Estimates for ideal, clean interfaces

Formula; Functional; Remark; Work of separation [J/m²]
Pm-3m TbMg(100) on P4/nmm CaHCl(001); estimated r²SCAN+rVV10; this method failed a lab check: work of separation; 0.72